# Surrogate-model predictions for possibly hypothetical materials (not first-principles results)

ML-HSE06 on a learned potential's paths predicts that Zn_i migration in cubic double perovskite Ba2ZnUO6 (ion charge: 2, path: the easiest) has an Em of 0.43 eV.
ML-r²SCAN+rVV10 predicts that a PdCoO2 (01-12)/Ni3S2 (01-12) stack (remark: this method failed a lab check) has a work of separation per unit area of 1.65 J m⁻².
ML-r²SCAN gives Cu3Ir on amorphous SiO2 (remark: a learned potential made the glass; this method failed a lab check) an effective metal work function of 4.13 eV.
ML-r²SCAN with HSE06 band edges predicts that the Al_i defect in BiAlP2 (P-4m2) (at the allowed chemical potentials that minimize its formation energy) (remark: further charges may be stable) has a formation energy (EF = Eg/2) of 2.29 eV.
ML-r²SCAN+rVV10 gives melt-quenched amorphous Ge29Sb11Si39Se21 (remark: a learned potential made the glass) a volumetric mass density of 4.26 g/cm3.
ML-DD-RSH-CAM with spin-orbit coupling predicts that MgAlGa3GeSb6 (I-4) has an estimated energy band gap of 0.71 eV.
ML-r²SCAN+rVV10 with HSE06 band edges gives ML TiS3 contacted by Bi (01-12) (remark: this method failed a lab check) a Schottky barrier to the conduction band of 0.24 eV.
ML-r²SCAN predicts that Rh4CdZn4 (I4mm) has a modulus of rigidity (G) of 64 GPa.
ML-r²SCAN gives NaSrNbVO6 (Fdd2) a hole effective mass of 4.1 m_e.
ML-r²SCAN with hybrid band edges gives an Y0.7P0.3O1.09N0.27/Si stack (remark: a learned potential made the glass; this method failed a lab check) a conduction band step from Si to Y0.7P0.3O1.09N0.27 of 2.00 eV.
ML-HSE predicts that MgSnUO6 (P42nm) has an estimated energy band gap of 3.57 eV.
ML-r²SCAN predicts that a neutral O vacancy in FeGa7(BAs4O16)(AsO4)5 (C2) (O-rich) has a formation energy E_f of 2.45 eV.
ML-r²SCAN+rVV10 predicts that monolayer MoSe2 on IrTe2 has an unrelaxed separation energy per unit area of 0.32 J m⁻².
ML-r²SCAN+rVV10 gives Ba6H14N2O10 (P-1) a hole effective mass of 7.5 m_e.
ML-r²SCAN with HSE06 band edges gives the V_Hf defect in Ba3HfSn12O16 (Pm) (at the allowed chemical potentials that minimize its formation energy) (remark: further charges may be stable) a formation energy (EF = Eg/2) of 2.80 eV.
ML-r²SCAN gives Sm2BeAlO2 (Immm) a bulk modulus B0 of 109 GPa.
ML-r²SCAN+rVV10 with HSE06 band edges predicts that the Sr2TiO4 (001)/LuN (100) interface has a valence band step from LuN to Sr2TiO4 of -2.44 eV.
ML-r²SCAN+rVV10 with HSE06 band edges predicts that the CaGa4O7 (20-1)/TbNiSb (100) interface (remark: 4f levels left out) has a valence band step from TbNiSb to CaGa4O7 of -3.78 eV.
ML-r²SCAN predicts that ZnVS3 (Cmc21) has a ΔHf of -0.92 eV/atom.
ML-r²SCAN and r²SCAN+rVV10 predicts that ordered Ga0.2Al0.8Sb (Imm2) has a static relative permittivity of 12.2.
ML-r²SCAN with HSE06 band edges gives the interface between BaSi6 and 6H-SiC (0001) (remark: this method failed a lab check) a Schottky barrier to the conduction band of 0.64 eV.
ML-r²SCAN gives the ZrO2–Cu3Os interface (remark: a learned potential made the glass; this method failed a lab check) an effective metal work function of 4.09 eV.
ML-r²SCAN predicts that TiCeO4 (I41md) has a static relative permittivity of 96.
ML-r²SCAN predicts that the interface between W2B and AlAs (001) has an interface energy E_int of 2.20 J m⁻².
ML-r²SCAN gives NaMgBS3 (C2/m) an estimated energy band gap of 2.73 eV.
ML-r²SCAN+rVV10 predicts that La3ZnAlSe7 (P63) has an estimated energy band gap of 2.27 eV.
ML-r²SCAN+rVV10 with HSE06 band edges gives the ZnTe (110)/PbTi3O7 (001) interface a valence band step from PbTi3O7 to ZnTe of 1.78 eV.
ML-r²SCAN gives Y2Zr4Al3C3 (C2/c) an estimated energy band gap of 0.00 eV.
ML-r²SCAN predicts that Cr4MgO3 (Pm) has a ΔHf of -1.50 eV/atom.
an ML model of the study of a defect (r²SCAN, against HSE06's band edges, with one trapped carrier's self-interaction removed) gives the Mg_Li defect in Li4TiOsO6 (C2) (remark: further charges may be stable) a ΔEf of the defect at midgap under optimal growth conditions for its formation of 0.40 eV.
ML-r²SCAN predicts that the interface between CaSi and BAs (001) has an interface energy E_int of -0.25 J m⁻².
ML-r²SCAN predicts that the neutral V_Cr defect in CrBaO4 (I41md) (Cr-rich) has a formation energy E_f of 10.07 eV.